Machine-learning estimates.

We ran ML-HSE06 + spin-orbit coupling on an Al0.3125Ga0.6875As0.5P0.5/In0.6875Al0.25Ga0.0625As heterostructure on a (001) In0.125Ga0.875As substrate (remark: this method failed a lab check) and found that its VBO (Al0.3125Ga0.6875As0.5P0.5 − In0.6875Al0.25Ga0.0625As) is -0.3 eV. We ran ML-r²SCAN on Al0.52Si0.31Y0.11La0.06O1.51N0.096 glass (remark: a learned potential made the glass) and found that its ΔE_form is -3.0 eV atom⁻¹. When TaCdN2 (Amm2, #38) is calculated with ML-GGA-PBEsol, the bulk modulus K is 167 GPa. We ran ML-r²SCAN on a neutral Bi vacancy in ZnNiBiPO6 (C2/c) (Bi-rich) and found that its E_f is 6.4 eV. When Mg3Cr12In8Ni9 (Immm) is calculated with ML-r²SCAN, the plasma energy ħω_p is 1.8 eV. We ran ML-r²SCAN and r²SCAN+rVV10 on BiIn2Al5Ba2Se14 (Cc, #9) and found that its ε_inf is 6.0. We ran ML-r²SCAN on GaAcO3 (R-3c, #167) and found that its direction-averaged coefficient of linear thermal expansion (CLTE) at room temperature is 10 ppm/°C. We ran ML-r²SCAN with HSE06 band edges on a missing Sc atom in ScGd3O6 (R-3, #148) (growth conditions giving the lowest defect formation energy) (remark: further charges may be stable) and found that its defect formation energy E^f for a mid-gap Fermi level is 1.9 eV. When a Bi0.5La0.5InO3/AgTaO3 heterostructure on a (001) LaAlO3 substrate is calculated with an ML model of a dielectric-dependent hybrid + spin-orbit coupling (remark: this method failed a lab check), the CBO (AgTaO3 − La0.5Bi0.5InO3) is -1.0 eV. We ran ML-r²SCAN on Sn2CuAs3(010) (Cc, #9) and found that its work function is 4.7 eV. When Zr4C3O (Pm-3m, #221) is calculated with ML-r²SCAN, the shear modulus μ is 168 GPa. When monolayer ZrNCl on In(001) is calculated with ML-r²SCAN+rVV10 with HSE06 band edges (remark: this method failed a lab check), the electron Schottky barrier is 0.2 eV. We ran ML-HSE on the B self-interstitial in K3BP2 (P2_1/c, #14) (remark: further charges may be stable) and found that its (+/0) defect level above the top of the valence band is 1.0 eV. When MnSrBa2GeO7 (R3m, #160) (temperature: 300) is calculated with ML-r²SCAN, the isotopically pure average lattice thermal conductivity at room temperature (r2SCAN, BTE) is 2.4 W/(m K). When amorphous Al70Y30 oxide is calculated with ML-r²SCAN with HSE06's shift (remark: a learned potential made the glass; this method failed a lab check), the predicted Tauc bandgap Eg is 5.8 eV. We ran ML-r²SCAN on LuLiRbSb3O8 (P-1, #2) (remark: without LO-TO splitting) and found that its top zone-centre optical mode is 777 cm⁻¹. When the CuZn (110)/Mo2N (001) interface is calculated with ML-r²SCAN+rVV10 (remark: this method failed a lab check), the reversible work per unit area to separate the interface into two free surfaces is 2.8 J m-2. We ran ML-r²SCAN on CuC2O2N2 (Cc) (temperature: 300) and found that its isotopically pure average lattice thermal conductivity at room temperature (r2SCAN, BTE) is 2.0 W/(m K). When HgReBeRb2Br2Cl8 (Cm, #8) is calculated with ML-r²SCAN+rVV10, the effective mass of a hole (m*h) is 7 mₑ. When a β-Al1.25In0.25Ga0.5O3/β-Ga0.75Al1.25O3 heterostructure on a (001) β-Al0.25In0.25Ga1.5O3 substrate is calculated with an ML model of a dielectric-dependent hybrid + spin-orbit coupling (remark: this method failed a lab check), the VBO (β-Al1.25In0.25Ga0.5O3 − β-Al1.25Ga0.75O3) is 0.0 eV. When the interface between YSn3 and CdTe (001) is calculated with ML-r²SCAN with HSE06 band edges (remark: this method failed a lab check), the electron Schottky barrier is 0.0 eV. We ran ML-r²SCAN+rVV10 on Zr6Te63Se31 glass (at.%) (remark: a learned potential made the glass) and found that its per-atom formation energy is 0.0 eV atom⁻¹. We ran ML-HSE06 + spin-orbit coupling on a GaAs/InP0.75As0.25 heterostructure on a (001) InP substrate (remark: this method failed a lab check) and found that its VBO (GaAs − InAs0.25P0.75) is 0.4 eV. We ran ML-r²SCAN+U on TiAl3Bi3SrO12 (R3, #146) and found that its electron band mass is 1.3 mₑ.